| crystal | symmetry | theory | result |
|---|---|---|---|
| BaSr3Mg2P4O16 | #2 | ML-r2SCAN+U shifted to the HSE06 gap | birefringence in the long-wavelength limit 0.013 |
| MnF3 | #55 | ML-r2SCAN+U shifted to the HSE06 gap | ideal solar cell efficiency for a 0.5 μm thick absorber with direct absorption only 5 % |
| CuSn(SO4)2 | C2/m | ML-r2SCAN+U | Weiss constant θ -17 K |
| In2IO6 | #136 | ML-r2SCAN | vib. free energy (600 K) -58 meV/atom |